Surrogate-model predictions

Formula; Symmetry; System; Theory; Remark; Result
cubic CeO2; -; complex of a single N interstitial and Si substituting for O at nearest-neighbour separation; estimated HSE06; shallow levels aren't counted; +8/+7 ionization level above the VBM 0.52 eV
2H-WSe2; P63/mmc; interstitial Be and an interstitial Se atom on neighbouring sites; surrogate HSE06; -; energy gain upon Be_i(+1) + Se_i(0) → Be_i–Se_i(+1) 0.32 eV
wurtzite AlN; -; complex of a Na atom occupying an Al site and a missing N atom; ML-predicted HSE06; -; binding energy of the -1 complex 2.5 eV
CuAu-I ordered InGaAs2; -; N atom occupying an As site next to interstitial In, an ordered alloy; ML-predicted HSE06; -; stabilization energy of the pair in N_As(0) + In_i(+1) → N_As–In_i(+1) 0.7 eV
2H-MoS2; P63/mmc; Se on S's site next to Y on Mo's site; ML-estimated HSE06; -; charge-conserving binding energy for Se_S(0) + Y_Mo(-1) → Se_S–Y_Mo(-1) -0.01 eV
fluorite CaF2; -; W on the Ca site paired with an extra, interstitial C atom; ML-predicted HSE06; shallow levels aren't counted; ε(+4/+3) referenced to the valence band edge 2.93 eV
low quartz (SiO2); -; substitutional Li on the Si sublattice beside Ge substituting for Si; estimated HSE06; -; energy lowering upon pairing, Ge_Si(0) + Li_Si(-2) → Ge_Si–Li_Si(-2) 0.25 eV
cubic Y2O3; Ia-3; In_Y-Zn_Y pair; ML-HSE06; -; binding energy for In_Y(0) + Zn_Y(-1) → In_Y–Zn_Y(-1) 0.19 eV
wurtzite ZnO; -; N_O-Cu_i complex; estimated HSE06; -; binding energy associated with N_O(0) + Cu_i(+1) → N_O–Cu_i(+1) 0.97 eV
SiC; F-43m; vacancy-mediated Hf diffusion, 3C, on Si's site, paired with a vacancy of Si, charge -2; ML-r2SCAN; -; hopping barrier for long-range diffusion 4 eV
alpha-Al2O3; -; Be on Al's site next to Cd on Al's site; ML-estimated HSE06; -; energy released by the reaction Be_Al(0) + Cd_Al(0) → Be_Al–Cd_Al(0) 0.72 eV
HfZrO4; Pc; W_Zr-Be_i complex, an ordered alloy; ML-HSE06; shallow levels aren't counted; location of ε(+2/0) above the valence band edge 4.26 eV